{"formula": "Pd2FeGe3", "sg": "P4/mmm", "xc": "ML-r2SCAN", "magnitude of the spin polarization at the Fermi level [%]": 0.1}
{"formula": "VSnMgCuO6", "sg": "P21/c", "xc": "ML-r²SCAN+U", "energy offset ΔE to the next same-spin valence band [eV]": 0.002}
{"formula": "Na3BiSi3O9", "sg": "Ama2", "case": "at 300 K", "xc": "ML-r2SCAN", "percentage contribution of four-phonon processes to the scattering of heat-carrying phonons": 21.5}
{"formula": "Nb2Pu", "sg": "Cmcm", "xc": "ML-r2SCAN", "mean ε2 over 800–2500 nm (interband only, no Drude term)": 61.1}
{"formula": "HfCr3Te4", "sg": "Pm", "xc": "ML-r²SCAN+rVV10", "interband ε2 at 3 eV": 9.2}
{"formula": "GdGaO3", "sg": "Imma", "xc": "ML-r2SCAN", "effective LO phonon energy ħω_LO [meV]": 62.0}
{"formula": "ScCrO3", "sg": "Pnma", "xc": "ML-r²SCAN+U", "estimated dE_g/d ln V [eV]": -0.99}
{"formula": "Rh2InScLa6", "sg": "R3m", "xc": "ML-r2SCAN", "bulk modulus divided by modulus of rigidity": 2.93}